{"formula": "CeO2(111) on CdAs2(110)", "xc": "ML-r2SCAN+rVV10 with HSE06 band edges", "valence band offset (film relative to the substrate) [eV]": -2.58}
{"formula": "AgInTe2(001) on La2O2S(01-11)", "xc": "ML-r2SCAN+rVV10 with HSE06 band edges", "valence band offset (film relative to the substrate) [eV]": 1.04}
{"formula": "Immm Rb2PtS2(001) on I-42d SiO2(110), fit 2", "xc": "ML-r2SCAN+rVV10 with HSE06 band edges", "valence band offset (film relative to the substrate) [eV]": 5.75}
{"formula": "MgF2(101) on Li2Se(110)", "xc": "ML-r2SCAN+rVV10 with HSE06 band edges", "valence band offset (film relative to the substrate) [eV]": -4.96}
{"formula": "Fm-3m K2PdCl6(110) on F-43m GaSb(111)B, fit 3", "xc": "ML-r2SCAN+rVV10 with HSE06 band edges", "valence band offset (film relative to the substrate) [eV]": -1.98}
{"formula": "SrBiO3(011) on cubic GeTe(111)", "xc": "ML-r2SCAN+rVV10 with HSE06 band edges", "valence band offset (film relative to the substrate) [eV]": -1.22}
{"formula": "NaF(100) on SrCO3(101)", "xc": "ML-r2SCAN+rVV10 with HSE06 band edges", "valence band offset (film relative to the substrate) [eV]": -2.01}
{"formula": "Ga2AsP(001) [zincblende (100)] on SiC2N4(100)", "xc": "ML-r2SCAN+rVV10 with HSE06 band edges", "valence band offset (film relative to the substrate) [eV]": 1.93}